Ru(0001)/orthorhombic perovskite-structured LaGaO₃(100) stack | ML-r2SCAN+rVV10 with HSE06 band edges | Schottky barrier to the conduction band 2.13 eV
CuPd(110) on InTaO4(−111) (wolframite structure) | ML-r2SCAN+rVV10 with HSE06 band edges | Schottky barrier to the conduction band 2.33 eV
Ir(111) on Li2O(111) (antifluorite structure) | ML-r2SCAN+rVV10 with HSE06 band edges | Schottky barrier to the conduction band 5.47 eV
Ag(001)/orthorhombic perovskite-structured CaTiO₃(001) stack | ML-r2SCAN+rVV10 with HSE06 band edges | Schottky barrier to the conduction band 0.31 eV